Surrogate-model predictions

## P63/mmc Os(10-10) on Pm-3m NdCd(100)
ML-estimated r2SCAN+rVV10 results
separation work: 3.96 J m⁻²

## WC-type ZrTe(11-20)/monoclinic CuAl(10-1)
ML-estimated r2SCAN+rVV10 results
separation work: 1.79 J m⁻²

## Pm-3m ZrRu(111) on Pnma CoB(001)
ML-estimated r2SCAN+rVV10 results
separation work: 4.47 J m⁻²

## P63/mmc Be(0001) on R-3c AlF3(11-20)
ML-estimated r2SCAN+rVV10 results
remark: this method failed a lab check: work of separation
separation work: 0.33 J m⁻²